According to ML-r2SCAN+rVV10, YCsSe2(0001) (space group R-3m) has an IP of 1.74 eV.